ML-DFT-r2SCAN predicts that RbAgBiF<sub>5</sub> (space group C2/c, No. 15) (remark: without LO-TO splitting) has an ω<sub>max</sub>(Γ) of 447 cm⁻¹.
ML-r²SCAN+rVV10 gives Ba<sub>2</sub>SrS<sub>3</sub> (space group P-3m1, No. 164) (remark: without LO-TO splitting) an ω<sub>max</sub>(Γ) of 251 cm⁻¹.
ML-DFT-r2SCAN predicts that AlCd<sub>3</sub> (space group Pm-3m, No. 221) (remark: without LO-TO splitting) has an ω<sub>max</sub>(Γ) of 180 cm⁻¹.
ML-r²SCAN+rVV10 gives NO2F (space group P212121) (remark: without LO-TO splitting) an ω<sub>max</sub>(Γ) of 1803 cm⁻¹.
ML-DFT-r2SCAN gives Sr4Y3F17 (space group P1) (remark: without LO-TO splitting) an ω<sub>max</sub>(Γ) of 456 cm⁻¹.
ML-r²SCAN+U predicts that BiSF (space group P4/nmm) (remark: without LO-TO splitting) has an ω<sub>max</sub>(Γ) of 312 cm⁻¹.
ML-r²SCANh predicts that CaMg<sub>3</sub>GeN<sub>4</sub> (space group I4<sub>1</sub>/a, No. 88) (remark: without LO-TO splitting) has an ω<sub>max</sub>(Γ) of 788 cm⁻¹.
ML-r²SCAN+U predicts that Cs<sub>3</sub>AgF<sub>7</sub> (space group Pbam, No. 55) (remark: without LO-TO splitting) has an ω<sub>max</sub>(Γ) of 551 cm⁻¹.